Formula, Space group, Method, Small-sphere absorption in water over the 400–700 nm range [μm²/μm³]
Ir₂ScSi₂, I4/mmm, ML-r2SCAN, 16.2
AgPt₃Sn₂Zn₄, P-4m2, ML-r2SCAN, 21.8
Ca₆Ga₇NiSc, P-62m, ML-r2SCAN, 18.0
Ca₅NbPd₂, I4/mcm, ML-r2SCAN, 29.4